Estimates for ideal, clean interfaces

{"compound": "Fm-3m Cu(110) on R-3m SrCN2(11-20)", "method": "surrogate r2SCAN+rVV10", "remark": "this method failed a lab check: work of separation", "work of separation [J/m²]": 1}
{"compound": "Pm-3m TiTc(100) on Pnma Ca2Sn(001)", "method": "surrogate r2SCAN+rVV10", "remark": "this method failed a lab check: work of separation", "work of separation [J/m²]": 2.4}
{"compound": "Sr(111) bonded to W5Si3-structured Mo5Si3(101)", "method": "surrogate r2SCAN+rVV10", "remark": "this method has passed no lab check, and failed one on pairs that react", "work of separation [J/m²]": 2.2}
{"compound": "P63/mmc Sr(10-10) on P63mc Ru7B3(0001)", "method": "surrogate r2SCAN+rVV10", "work of separation [J/m²]": 2.8}